Machine-learning estimates for known or invented materials (not first-principles results):

Ta4Al2Fe3Sb2Au3 in R3m (temperature: 300) was studied in ML-r2SCAN, where its mean κ_lat at room temperature with no phonon–isotope scattering (r2SCAN phonon BTE) equals 8.0 W/(m·K).
MnRh2S4 in Fd-3m, no. 227 (at T = 300 K) was studied in ML-r2SCAN, where its lattice thermal conductivity without isotope scattering equals 25.2 W/(m·K).
Within ML-r2SCAN, KTl6In7S14 in R-3, no. 148 (temperature: 300) is found to have a mean κ_lat at room temperature with no phonon–isotope scattering (r2SCAN phonon BTE) of 0.68 W/(m·K).
Within ML-r2SCAN+rVV10, Ba2BiAlS5 in Pnma, no. 62 (temperature: 300) is found to have a mean κ_lat at room temperature with no phonon–isotope scattering (r2SCAN phonon BTE) of 1.39 W/(m·K).
Within ML-r2SCAN, BeSnS2Cl2 in I-42d, no. 122 (temperature: 300) is found to have a mean κ_lat at room temperature with no phonon–isotope scattering (r2SCAN phonon BTE) of 0.97 W/(m·K).
Within ML-r2SCAN, Zn3N2 in R-3c, no. 167 (temperature: 300) is found to have a mean κ_lat at room temperature with no phonon–isotope scattering (r2SCAN phonon BTE) of 4.0 W/(m·K).
CaAl2Si2As2P4 in P-1, no. 2 (temperature: 300) was studied in ML-r2SCAN, where its mean κ_lat at room temperature with no phonon–isotope scattering (r2SCAN phonon BTE) equals 6.3 W/(m·K).
Within ML-r2SCAN, NFeO3 in P4mm, no. 99 (at T = 300 K) is found to have a lattice thermal conductivity without isotope scattering of 4.6 W/(m·K).
Within ML-r2SCAN, LiY4Be2CoRu2O14 in P-1, no. 2 (temperature: 300) is found to have a mean κ_lat at room temperature with no phonon–isotope scattering (r2SCAN phonon BTE) of 5.4 W/(m·K).
Within ML-r2SCAN, Bi2TiS5 in Cc, no. 9 (at T = 300 K) is found to have a lattice thermal conductivity without isotope scattering of 0.92 W/(m·K).
Within ML-r2SCAN, AgCdInSe3 in Cm, no. 8 is found to have a mean κ_lat at room temperature with no phonon–isotope scattering (r2SCAN phonon BTE) of 1.00 W/(m·K).
Within ML-r2SCAN, Rb3Na3Fe2S6 in Cm, no. 8 (at T = 300 K) is found to have a lattice thermal conductivity without isotope scattering of 0.65 W/(m·K).
Within ML-r2SCAN+rVV10, AgInCr4S8 thiospinel (at T = 300 K) is found to have a lattice thermal conductivity without isotope scattering of 8.3 W/(m·K).
Within ML-r2SCAN, MnSe2 in Pa-3, no. 205 (at T = 300 K) is found to have a lattice thermal conductivity without isotope scattering of 3.15 W/(m·K).
MgGa2Se4 in C2, no. 5 (at T = 300 K) was studied in ML-r2SCAN, where its lattice thermal conductivity without isotope scattering equals 6.9 W/(m·K).
Ba3SrMg2O6 in Immm, no. 71 (at T = 300 K) was studied in ML-r2SCAN, where its lattice thermal conductivity without isotope scattering equals 3.5 W/(m·K).
Within ML-r2SCAN, ScGa2F9 in P321, no. 150 (at T = 300 K) is found to have a lattice thermal conductivity without isotope scattering of 4.0 W/(m·K).
CaAl2PtO6 in P21/c was studied in ML-r2SCAN, where its mean κ_lat at room temperature with no phonon–isotope scattering (r2SCAN phonon BTE) equals 8.6 W/(m·K).
Cu2Ba2US5 in C2/m (at 300 K) was studied in ML-r2SCAN, where its lattice thermal conductivity without isotope scattering equals 2.19 W/(m·K).
Within ML-r2SCAN, As2O5 in C2/c, no. 15 is found to have a mean κ_lat at room temperature with no phonon–isotope scattering (r2SCAN phonon BTE) of 12.8 W/(m·K).
Within ML-r2SCAN, CsCuHfSe2S in Cmcm, no. 63 (at T = 300 K) is found to have a lattice thermal conductivity without isotope scattering of 1.97 W/(m·K).
Within ML-r2SCAN, MgTa4O11 in P6322, no. 182 (temperature: 300) is found to have a mean κ_lat at room temperature with no phonon–isotope scattering (r2SCAN phonon BTE) of 2.80 W/(m·K).
Within ML-r2SCAN, Sc4O4S3 in Amm2, no. 38 (at T = 300 K) is found to have a lattice thermal conductivity without isotope scattering of 6.9 W/(m·K).
ZnBeTe2 in P-4m2 (at 300 K) was studied in ML-r2SCAN+rVV10, where its lattice thermal conductivity without isotope scattering equals 23.8 W/(m·K).
Within ML-r2SCAN+rVV10, GeS2 in P42/nmc is found to have a mean κ_lat at room temperature with no phonon–isotope scattering (r2SCAN phonon BTE) of 26.1 W/(m·K).
Sr3Ca2O5 in P4/nnc (at 300 K) was studied in ML-r2SCAN+U, where its lattice thermal conductivity without isotope scattering equals 5.1 W/(m·K).
CaLu2O4 in Fd-3m, no. 227 (at T = 300 K) was studied in ML-r2SCAN, where its lattice thermal conductivity without isotope scattering equals 15.2 W/(m·K).
Within ML-r2SCAN+U, NaLiMnAgF8 in P21, no. 4 (at T = 300 K) is found to have a lattice thermal conductivity without isotope scattering of 1.17 W/(m·K).
Bi2(MnO3)3 in P21/c, no. 14 was studied in ML-r2SCAN, where its mean κ_lat at room temperature with no phonon–isotope scattering (r2SCAN phonon BTE) equals 4.0 W/(m·K).
Within ML-r2SCAN+U, AlVO3 in Cmcm (at 300 K) is found to have a lattice thermal conductivity without isotope scattering of 28.6 W/(m·K).
K2Ca3SiP4 in Ibam, no. 72 (temperature: 300) was studied in ML-r2SCAN, where its mean κ_lat at room temperature with no phonon–isotope scattering (r2SCAN phonon BTE) equals 1.55 W/(m·K).
Within ML-r2SCAN, C30H30N6O4 in P-1, no. 2 (at T = 300 K) is found to have a lattice thermal conductivity without isotope scattering of 1.65 W/(m·K).